compound & space group & system & method & remark & result \\
\hline
Co4Mn(O2)3 & R3c, No. 161 & - & ML-HSE & - & predicted electronic band gap 2.57 eV \\
Ca4SbCl5 & Immm & (121) surface & ML-r²SCAN & - & surface energy per unit area 0.29 J/m2 \\
ZrO2 & I41/amd & interstitial H, in the growth that favours it most & ML-r²SCAN with HSE06 band edges & further charges may be stable & E_form (EF at midgap) 0.51 eV \\
scheelite lanthanum niobate & - & W atom occupying a Nb lattice site (W_Nb) & ML-DD-RSH-CAM & further charges may be stable & trap level Et − Ev (+/0) 5.12 eV \\
Na2NbSbO6 & Fm-3m & - & ML-G0W0 with spin-orbit coupling & - & predicted electronic band gap 4.85 eV \\
Zn3GaN3 & Cmc21, No. 36 & at 300 K & ML-r²SCAN & - & phonon thermal conductivity of the isotopically pure crystal 7.9 W/(m·K) \\
amorphous P15Se85 & - & - & ML-r²SCAN+rVV10 & a learned potential made the glass & energy of formation ΔEf 0.07 eV atom⁻¹ \\
Ca5Si3 on GaN(10-10) & - & - & ML-r²SCAN with HSE06 band edges & this method failed a lab check & n-type SBH 1.04 eV \\